Surrogate-model predictions

With ML-estimated r2SCAN+rVV10, we obtain for GeSb2Te4(0001) grown on SrMg2As2(0001) an ideal work of separation of 0.54 J/m2.

Calculations on Zr5Te4(100) grown on MoO3(100) with ML-estimated r2SCAN+rVV10 (remark: this method failed a lab check: work of separation) yield an ideal work of separation of 1.53 J/m2.

With ML-estimated r2SCAN+rVV10, we obtain for Mo3B2(100) grown on NdZn(110) an ideal work of separation of 3.49 J/m2.

With ML-estimated r2SCAN+rVV10, we obtain for Fm-3m ThSe(100) on P42/mnm CrO2(100) an ideal work of separation of 3.21 J/m2.

Calculations on P-62m Pt2Ge(11-21) on Fm-3m BaF2(111) with ML-estimated r2SCAN+rVV10 (remark: this method failed a lab check: work of separation) yield an ideal work of separation of 0.55 J/m2.

With ML-estimated r2SCAN+rVV10, we obtain for Fm-3m LaSe(100) on I41/amd MoB(001) an ideal work of separation of 2.16 J/m2.

Calculations on Ag2SO4(011) grown on Cu2O(110) with ML-estimated r2SCAN+rVV10 yield an ideal work of separation of 1.5 J/m2.

With ML-estimated r2SCAN+rVV10, we obtain for AgAlTe2(101) grown on BiI3(01-12) an ideal work of separation of 0.42 J/m2.

With ML-estimated r2SCAN+rVV10, we obtain for P-6m2 TaN(10-10) on P63/mmc SrAgP(10-12) (remark: this method failed a lab check: work of separation) an ideal work of separation of 1.27 J/m2.

With ML-estimated r2SCAN+rVV10, we obtain for PtSn2(111) grown on Pt(100) an ideal work of separation of 2.93 J/m2.

Calculations on MoC(10-11) grown on Pt(111) with ML-estimated r2SCAN+rVV10 yield an ideal work of separation of 4.34 J/m2.

Calculations on TiAl(101)/TiSi2(010) (C54 structure) with ML-estimated r2SCAN+rVV10 (remark: this method has passed no lab check, and failed one on pairs that react) yield an ideal work of separation of 3.34 J/m2.

Calculations on I4/mmm Pt2Si(101) on Fm-3m Li2Te(111) with ML-estimated r2SCAN+rVV10 (remark: this method failed a lab check: work of separation) yield an ideal work of separation of 0.99 J/m2.

With ML-estimated r2SCAN+rVV10, we obtain for NiAl(110) grown on AlF3(11-20) (remark: this method failed a lab check: work of separation) an ideal work of separation of 0.62 J/m2.

With ML-estimated r2SCAN+rVV10, we obtain for SrHfO3(010) grown on Li3PO4(101) an ideal work of separation of 1.35 J/m2.

Calculations on Pd7Se2(100) grown on YMg(110) with ML-estimated r2SCAN+rVV10 yield an ideal work of separation of 3.55 J/m2.

Calculations on Pt(001)/Nb2C(0001) (anti-CdI2 structure) with ML-estimated r2SCAN+rVV10 (remark: this method has passed no lab check, and failed one on pairs that react) yield an ideal work of separation of 6.56 J/m2.

Calculations on InGaSb2(001) [zincblende (100)] grown on ZnSe2(100) with ML-estimated r2SCAN+rVV10 yield an ideal work of separation of 0.61 J/m2.

With ML-estimated r2SCAN+rVV10, we obtain for V(111) grown on V2O5(001) (remark: this method failed a lab check: work of separation) an ideal work of separation of 5.09 J/m2.

With ML-estimated r2SCAN+rVV10, we obtain for Nb4N5(100) grown on HoHg(110) an ideal work of separation of 2.68 J/m2.

With ML-estimated r2SCAN+rVV10, we obtain for TiSi2(111) (Fddd) grown on ZrH2(101) an ideal work of separation of 2.04 J/m2.

Calculations on Ni3Ge(100) grown on Rh(111) with ML-estimated r2SCAN+rVV10 yield an ideal work of separation of 5 J/m2.

Calculations on I41/amd Mo2N(101) on P63mc MoN(11-20) with ML-estimated r2SCAN+rVV10 yield an ideal work of separation of 4.69 J/m2.

Calculations on P-6m2 WC(11-20) on P6/mmm CoSn(20-21) with ML-estimated r2SCAN+rVV10 yield an ideal work of separation of 3.44 J/m2.